Formula & Theory & Remark & Formation energy E$_{f}$ [eV atom⁻¹] \\
\hline
amorphous (Al$_{2}$O$_{3}$)$_{0.728}$(Ta$_{2}$O$_{5}$)$_{0.214}$(SiO$_{2}$)$_{0.058}$ & ML-r2SCAN meta-GGA & a learned potential made the glass & -3.07 \\
amorphous La41Ti39S20 oxide & ML-r2SCAN meta-GGA & a learned potential made the glass & -3.14 \\
amorphous Ge$_{11}$Sb$_{31}$Te$_{26}$Se$_{32}$ (at.%) & ML-r2SCAN+D3 & a learned potential made the glass & -0.08 \\
amorphous Si$_{46}$Sb$_{9}$Te$_{16}$Se$_{29}$ (at.%) & ML-r2SCAN+D3 & a learned potential made the glass & -0.12 \\
a-Si–Ta–O (31.8 at.% Si, 1.3 at.% Ta and 66.9 at.% O) & ML-r2SCAN meta-GGA & a learned potential made the glass & -2.92 \\
amorphous Sb$_{7}$Se$_{84}$S$_{9}$ (at.%) & ML-r2SCAN+D3 & a learned potential made the glass & 0.07 \\
amorphous As$_{35}$Te$_{55}$S$_{10}$ (at.%) & ML-r2SCAN+D3 & a learned potential made the glass & 0.10 \\
amorphous Ga$_{16}$Si$_{32}$Te$_{47}$S$_{5}$ (at.%) & ML-r2SCAN+D3 & a learned potential made the glass & -0.12 \\